Rough figures, taken from calculations and perturbed at random

## monoclinic HfO2, S at an O site paired with a V_Hf vacancy
approximate HSE06 results
remark: S_O–v_Hf(0) can rearrange into a lower defect; S_O–v_Hf can rearrange into a lower defect; the host may rearrange around v_Hf(0)
binding energy (positive if they attract) (between neutral defects): 7.23 eV

## 4H-SiC (space group P63mc), hydrogen atom at an interstitial site beside an extra, interstitial carbon atom
approximate HSE06 results
binding energy (positive if they attract) (Fermi level at the valence band's top): 0.13 eV

## β-Si3N4 (space group P63/m), Al_Si substitution paired with Ti in place of one Si atom
approximate HSE06 results
binding energy for E_F pinned at the conduction band's bottom: -1.29 eV

## zinc-blende CdTe, substitutional Br on the Te sublattice next to a vacant Cd site
approximate HSE06 results
binding energy associated with Br_Te(+1) + v_Cd(0) → Br_Te–v_Cd(+1): 0.82 eV

## bixbyite In2O3, Ga_In-V_O complex
approximate HSE06 results
binding energy for all-neutral constituents: 0.53 eV

## InGaZnO4 (space group P2/m), Al_Zn substitution paired with Ga on the Zn site, an ordered alloy
approximate HSE06 results
binding energy (positive if they attract) (between neutral defects): -0.32 eV

## silicon, P on Si's site next to interstitial O
approximate HSE06 results
neutral binding energy: 0.47 eV

## quartz (SiO2) (space group P3221), first-neighbour pair formed by the Zr-on-Si substitution and N at a site normally held by O
approximate HSE06 results
binding energy when E_F lies at the conduction band's bottom: -0.63 eV